an ML model of the study of adsorption in HSE06 (starting from r2SCAN's structures) predicts that the (10-12) face of ordered Rb0.5Na0.5AgSe (P-3m1, No. 164) has an adsorption energy E_ads of F at the HSE06 level of 0.52 eV.
ML-r2SCAN+rVV10 with HSE06 band edges predicts that Li incorporated on the Zn sublattice in SeTe2Zn3 (Cc, No. 9) (remark: further charges may be stable) has a transition level ε(0/1−) measured from the VBM of 0.04 eV.